Surrogate-model predictions

## P6/mmm CoSn(0001) on top of R$\bar{3}$m YOF(0001)
ML-r2SCAN+rVV10 results
remark: this method failed a lab check: work of separation
W$_{sep}$: 0.41 J/m2

## Pbcn Mo$_{2}$C(101) on top of P$\bar{3}$m1 MgCl$_{2}$(0001)
ML-r2SCAN+rVV10 results
remark: this method failed a lab check: work of separation
W$_{sep}$: 0.47 J/m2

## Pm$\bar{3}$m RbAu(110) on top of P4/nmm BiOBr(001)
ML-r2SCAN+rVV10 results
W$_{sep}$: 0.37 J/m2

## Fm-3m ErAs(100) on Im-3m Ir3Ge7(100)
ML-r2SCAN+rVV10 results
W$_{sep}$: 1.46 J/m2

## P6$_{3}$/mmc Zr$_{2}$InN(0001) on top of Pm$\bar{3}$m RuAl(111)
ML-r2SCAN+rVV10 results
W$_{sep}$: 4.89 J/m2

## P4$_{2}$/mnm MgH$_{2}$(100) on top of Fddd RuGa$_{2}$(111)
ML-r2SCAN+rVV10 results
W$_{sep}$: 1.23 J/m2

## Ba(110) on W$_{2}$B(101)
ML-r2SCAN+rVV10 results
remark: this method has passed no lab check, and failed one on pairs that react
W$_{sep}$: 2.21 J/m2

## Fm-3m PrH2(111) on Fd-3m Fe3O4(111)
ML-r2SCAN+rVV10 results
W$_{sep}$: 2.15 J/m2